Surrogate-model predictions

crystal, case, functional, remark, result
4H-SiC, nearest-neighbour pair of one In atom in place of a host C atom and Sc on the Si sublattice, estimated HSE06, shallow levels aren't counted, ε(+1/0) above the valence band maximum 0.95 eV
monoclinic HfO2, lutetium on the hafnium site paired with a nitrogen atom occupying an oxygen site, surrogate HSE06, shallow levels aren't counted, transition level above valence band (+1/-2) 2.08 eV